Estimated by a model fitted to DFT

TaGe2(10-11) on Cu(110)
functional: ML-estimated r2SCAN+rVV10
interface separation energy: 2.95 J m⁻²

CrB4(100) on GaP(110)
functional: ML-estimated r2SCAN+rVV10
remark: this method failed a lab check: work of separation
interface separation energy: 2.9 J m⁻²

P4/mmm TiAlN2(001) [rock salt (100)] on P63/mmc YCuO2(11-22)
functional: ML-estimated r2SCAN+rVV10
remark: this method failed a lab check: work of separation
interface separation energy: 2.03 J m⁻²

Hf5Te4(110) on NdSe(100)
functional: ML-estimated r2SCAN+rVV10
interface separation energy: 0.9 J m⁻²

I4/mcm Ni2B(110) on P63/mmc Sr(10-10)
functional: ML-estimated r2SCAN+rVV10
interface separation energy: 3.05 J m⁻²

MoSi2(110) on Mo(110)
functional: ML-estimated r2SCAN+rVV10
interface separation energy: 4.9 J m⁻²

Pnma MoGe2(100) on Pm-3m TbMg(100)
functional: ML-estimated r2SCAN+rVV10
interface separation energy: 3 J m⁻²

I4/mmm SrGa4(101) on P-3m1 TiS2(0001)
functional: ML-estimated r2SCAN+rVV10
remark: this method failed a lab check: work of separation
interface separation energy: 1.34 J m⁻²